Estimated by a model fitted to DFT

## rock-salt MgO, Sr on Mg's site next to a vacancy of O
ML-predicted HSE06 results
remark: shallow levels aren't counted
+2/+1 level, VBM-referenced: 2.66 eV

## Si-I, nearest-neighbour configuration of the Ge-on-Si substitution and one O atom in place of a host Si atom
ML-predicted HSE06 results
binding energy (positive if they attract) (between neutral defects): 0.45 eV

## m-HfO2, Ba on the Hf site next to Sr replacing a Hf atom
ML-predicted HSE06 results
remark: shallow levels aren't counted
0/-2 level relative to the VBM: 1.55 eV

## litharge-type SnO, Hf at a Sn site next to a Mn interstitial
ML-HSE06 results
remark: shallow levels aren't counted
depth of the +2/+1 level below the CBM: 0.18 eV

## sapphire (Al2O3), single K interstitial and Be occupying one Al site on neighbouring sites
estimated HSE06 results
neutral complex dissociation energy: 7.89 eV

## 4H-SiC in P63mc, complex of the Pt_Si substitutional defect and the As-on-C substitution at nearest-neighbour separation
estimated HSE06 results
binding energy (positive if they attract) (As_C(+1) + Pt_Si(-2) → As_C–Pt_Si(-1)): 1.52 eV

## diamond, N on C's site next to Pt on C's site
surrogate HSE06 results
defect-pair binding energy for N_C(+1) + Pt_C(0) → N_C–Pt_C(+1): 2.18 eV

## AlN in P63mc, P on interstitial sites with charge +1, wurtzite
ML-predicted r2SCAN results
long-range migration barrier: 1.25 eV

## monoclinic ZrO2, nearest-neighbor pair of a Sn atom occupying a Zr site and B substituting for Zr
surrogate HSE06 results
binding energy (positive if they attract) (B_Zr(-1) + Sn_Zr(0) → B_Zr–Sn_Zr(-1)): 0.29 eV

## CuAu-I ordered InGaAs2 in P-4m2, Mn at a site normally held by In as a nearest neighbour of As on the Ga sublattice, an ordered alloy
surrogate HSE06 results
Fermi-level-dependent binding energy at the valence band's top: 0.44 eV

## wurtzite GaN in P63mc, Hf in place of one Ga atom paired with Mn in place of one Ga atom
ML-predicted HSE06 results
remark: shallow levels aren't counted
+1/0 charge-state transition energy above the VBM: 1.2 eV

## GaP, S in interstitial configuration, q = -2, zinc-blende
ML-predicted r2SCAN results
kinetic barrier to long-range diffusion: 1.2 eV

## hexagonal La2O3, one Zr atom in place of a host La atom adjacent to the Sc_La substitutional defect
surrogate HSE06 results
binding energy for E_F pinned at mid-gap: 0.28 eV

## wurtzite ZnO, Ca occupying one Zn site next to one Ni atom in place of a host Zn atom
ML-predicted HSE06 results
binding energy in the neutral charge state: 0.02 eV

## Hf0.5Zr0.5O2 in hafnia's polar orthorhombic form, with Hf and Zr in alternate (001) planes, nearest-neighbor pair of Se substituting for O and Sc in place of one Hf atom
ML-estimated HSE06 results
association energy for Sc_Hf(-1) + Se_O(+6) → Sc_Hf–Se_O(+5): 1.85 eV

## zinc-blende GaAs, one Zn atom in place of a host Ga atom in the first coordination shell of the Hf-on-Ga substitution
ML-estimated HSE06 results
E_B (neutral): 1.67 eV